Ir$_{3}$Co$_{2}$Sn$_{3}$ [Cmcm], cobalt–tin anti-site defect pair, charge: 0 by ML-DFT (r2SCAN) -> energy cost of swapping two nearby atoms 1.06 eV